ML-HSE06 with spin–orbit coupling predicts that the Zn0.25Cd0.75Se/CdSe heterojunction on a (001) Zn0.125Cd0.875Se substrate (remark: this method failed a lab check) has a valence-band offset (Zn0.25Cd0.75Se minus CdSe) of 0.00 eV.
ML-HSE06 with spin–orbit coupling predicts that the In0.75Al0.25P/In0.4375Ga0.5625As heterojunction on a (110) CdS0.125Se0.875 substrate (remark: this method failed a lab check) has a valence-band offset (In0.75Al0.25P minus In0.4375Ga0.5625As) of -0.48 eV.
ML-HSE06 with spin–orbit coupling gives the In0.375Ga0.625As0.875P0.125/Ge heterojunction on a (110) Cd0.625Mg0.375S substrate (remark: this method failed a lab check) a valence-band offset (In0.375Ga0.625As0.875P0.125 minus Ge) of -0.67 eV.
ML-HSE06 with spin–orbit coupling predicts that the Si0.21875Ge0.78125/In0.4375Ga0.5625As heterojunction on a (001) GaAs substrate (remark: this method failed a lab check) has a valence-band offset (Si0.21875Ge0.78125 minus In0.4375Ga0.5625As) of 0.23 eV.
ML-HSE06 with spin–orbit coupling gives Hg0.4375Zn0.5625Te/Zn0.5Mg0.5Te on CdTe(001) (remark: this method failed a lab check) a valence-band offset (Hg0.4375Zn0.5625Te minus Zn0.5Mg0.5Te) of 0.56 eV.
ML-HSE06 with spin–orbit coupling gives the GaSb/In0.25Ga0.75As0.75Sb0.25 heterojunction on a (001) InP substrate (remark: this method failed a lab check) a valence-band offset (GaSb minus In0.25Ga0.75As0.75Sb0.25) of 0.57 eV.
ML-HSE06 with spin–orbit coupling predicts that In0.25Ga0.75As/HgS0.6875Te0.3125 on GaAs(001) (remark: this method failed a lab check) has a valence-band offset (In0.25Ga0.75As minus HgS0.6875Te0.3125) of -0.08 eV.
ML-HSE06 with spin–orbit coupling predicts that the Ge/Si0.4375Ge0.53125Sn0.03125 heterojunction on a (001) Si0.34375Ge0.65625 substrate (remark: this method failed a lab check) has a valence-band offset (Ge minus Si0.4375Ge0.53125Sn0.03125) of 0.38 eV.
ML-HSE06 with spin–orbit coupling gives In0.75Ga0.25As/Zn0.25Cd0.1875Mg0.5625S on ZnTe(001) (remark: this method failed a lab check) a valence-band offset (In0.75Ga0.25As minus Zn0.25Cd0.1875Mg0.5625S) of 1.58 eV.
ML-HSE06 with spin–orbit coupling gives In0.4375Ga0.5625As/Zn0.75Cd0.25S0.5Te0.5 on InP(001) (remark: this method failed a lab check) a valence-band offset (In0.4375Ga0.5625As minus Zn0.75Cd0.25S0.5Te0.5) of 0.46 eV.
ML-HSE06 with spin–orbit coupling gives the ZnS0.625Se0.125Te0.25/In0.375Ga0.625As heterojunction on a (001) GaAs substrate (remark: this method failed a lab check) a valence-band offset (ZnS0.625Se0.125Te0.25 minus In0.375Ga0.625As) of -0.79 eV.
ML-HSE06 with spin–orbit coupling predicts that the MgS0.1875Se0.8125/In0.75Ga0.25As0.1875P0.8125 heterojunction on a (001) InP substrate (remark: this method failed a lab check) has a valence-band offset (MgS0.1875Se0.8125 minus In0.75Ga0.25As0.1875P0.8125) of -1.53 eV.
ML-HSE06 with spin–orbit coupling predicts that In0.5Ga0.5P/Al0.625Ga0.375As on GaAs(001) (remark: this method failed a lab check) has a valence-band offset (In0.5Ga0.5P minus Al0.625Ga0.375As) of -0.13 eV.
ML-HSE06 with spin–orbit coupling gives In0.3125Al0.6875N/Mg0.375Zn0.625O on AlN(0001) (remark: this method failed a lab check) a valence-band offset (In0.3125Al0.6875N minus Mg0.375Zn0.625O) of 0.28 eV.
ML-HSE06 with spin–orbit coupling gives the In0.1875Ga0.8125Sb/In0.3125Ga0.6875As0.3125Sb0.6875 heterojunction on a (110) CdSe substrate (remark: this method failed a lab check) a valence-band offset (In0.1875Ga0.8125Sb minus In0.3125Ga0.6875As0.3125Sb0.6875) of 0.19 eV.
ML-HSE06 with spin–orbit coupling predicts that GaP0.3125Sb0.6875/In0.1875Ga0.8125As0.75Sb0.25 on GaP0.5Sb0.5(001) (remark: this method failed a lab check) has a valence-band offset (GaP0.3125Sb0.6875 minus In0.1875Ga0.8125As0.75Sb0.25) of 0.27 eV.
ML-HSE06 with spin–orbit coupling predicts that the W0.28125Ge0.71875/Si0.84375Ge0.15625 heterojunction on a (001) Ge substrate (remark: this method failed a lab check) has a valence-band offset (W0.28125Ge0.71875 minus Si0.84375Ge0.15625) of 0.17 eV.
ML-HSE06 with spin–orbit coupling gives the Hg0.3125Zn0.6875S0.75Se0.25/Si heterojunction on a (110) GaSb substrate (remark: this method failed a lab check) a valence-band offset (Hg0.3125Zn0.6875S0.75Se0.25 minus Si) of -0.77 eV.
ML-HSE06 with spin–orbit coupling gives the In0.625Al0.375As/In0.25Ga0.75As0.75P0.25 heterojunction on a (001) GaAs substrate (remark: this method failed a lab check) a valence-band offset (In0.625Al0.375As minus In0.25Ga0.75As0.75P0.25) of 0.07 eV.
ML-HSE06 with spin–orbit coupling predicts that the In0.3125Ga0.6875P/In0.1875Al0.6875Ga0.125As heterojunction on a (001) In0.25Ga0.75As substrate (remark: this method failed a lab check) has a valence-band offset (In0.3125Ga0.6875P minus In0.1875Al0.6875Ga0.125As) of 0.07 eV.
ML-HSE06 with spin–orbit coupling predicts that the In0.125Al0.875As0.25Sb0.75/In0.4375Al0.5625As0.5625Sb0.4375 heterojunction on a (110) InP substrate (remark: this method failed a lab check) has a valence-band offset (In0.125Al0.875As0.25Sb0.75 minus In0.4375Al0.5625As0.5625Sb0.4375) of 0.11 eV.
ML-HSE06 with spin–orbit coupling predicts that the In0.5Al0.375Ga0.125As0.4375Sb0.5625/Al0.6875Ga0.3125Sb heterojunction on a (110) InP substrate (remark: this method failed a lab check) has a valence-band offset (In0.5Al0.375Ga0.125As0.4375Sb0.5625 minus Al0.6875Ga0.3125Sb) of -0.13 eV.
ML-HSE06 with spin–orbit coupling predicts that MgS0.875Se0.125/GaAs0.625P0.375 on Al0.75Ga0.25As(001) (remark: this method failed a lab check) has a valence-band offset (MgS0.875Se0.125 minus GaAs0.625P0.375) of -2.22 eV.
ML-HSE06 with spin–orbit coupling predicts that the Hg0.4375Mg0.5625S0.4375Te0.5625/GaAs0.1875Sb0.8125 heterojunction on a (001) AlP substrate (remark: this method failed a lab check) has a valence-band offset (Hg0.4375Mg0.5625S0.4375Te0.5625 minus GaAs0.1875Sb0.8125) of -1.08 eV.